Machine-learning estimates, not calculations

compound; space group; system; functional; pair binding energy for n-type limit, EF = Ec (> 0 is attractive) [eV]
wurtzite GaN; P6_3mc, No. 186; complex formed by substitutional carbon on the gallium site and substitutional yttrium on the gallium site; ML-estimated hybrid DFT (HSE06); 0.75